{"formula": "glassy Sb₂₁Te₄₂Se₃₇", "xc": "ML-r2SCAN+D3", "remark": "a learned potential made the glass", "formation energy E_f [eV/atom]": -0.02}
{"formula": "glassy 58.2SiO₂·24.1Ta₂O₅·17.7Sc₂O₃", "xc": "ML-r2SCAN", "remark": "a learned potential made the glass", "formation energy E_f [eV/atom]": -3.10}
{"formula": "amorphous Ge13Te87", "xc": "ML-r2SCAN+D3", "remark": "a learned potential made the glass", "formation energy E_f [eV/atom]": 0.10}
{"formula": "amorphous As28Te72", "xc": "ML-r2SCAN+D3", "remark": "a learned potential made the glass", "formation energy E_f [eV/atom]": 0.12}
{"formula": "amorphous Si88Sc12 oxide", "xc": "ML-r2SCAN", "remark": "a learned potential made the glass", "formation energy E_f [eV/atom]": -2.99}
{"formula": "amorphous Ga16Ge11Sb7S58Se8", "xc": "ML-r2SCAN+D3", "remark": "a learned potential made the glass", "formation energy E_f [eV/atom]": -0.39}
{"formula": "glassy Ge₀.₉₂La₀.₀₈O₁.₆₂₇N₀.₂₂₂", "xc": "ML-r2SCAN", "remark": "a learned potential made the glass", "formation energy E_f [eV/atom]": -2.00}
{"formula": "glassy Sc₀.₆₁Si₀.₃₉O₀.₈₆₅N₀.₅₅₃", "xc": "ML-r2SCAN", "remark": "a learned potential made the glass", "formation energy E_f [eV/atom]": -2.57}
{"formula": "glassy 45Ga₂O₃·32Al₂O₃·23Sc₂O₃", "xc": "ML-r2SCAN", "remark": "a learned potential made the glass", "formation energy E_f [eV/atom]": -2.84}
{"formula": "glassy Sb₁₂Te₁₁Se₄₅S₃₂", "xc": "ML-r2SCAN+D3", "remark": "a learned potential made the glass", "formation energy E_f [eV/atom]": 0.03}
{"formula": "glassy Ga₁₀Ge₄₆Sb₅S₃₉", "xc": "ML-r2SCAN+D3", "remark": "a learned potential made the glass", "formation energy E_f [eV/atom]": -0.18}
{"formula": "amorphous Si14Ga27Te45As14", "xc": "ML-r2SCAN+D3", "remark": "a learned potential made the glass", "formation energy E_f [eV/atom]": -0.17}